formula  symmetry  theory  static dielectric constant ε_0
Tl6In3P17  R3m  ML-DFT-HSE06  21
NiAg2O2  Cmc21, #36  ML-r²SCAN+U  13
BeRaO2  I-42d, #122  ML-HSEsol  20
Sc6TeO12  R-3, #148  ML-DFT-r2SCAN  18